Estimated by a model fitted to DFT

Q: What does ML-predicted r²SCAN+rVV10 give for I-42d CuBSe2(110)/P4/nmm BiOF(001)?
A: The interfacial work of separation is 0.41 J/m².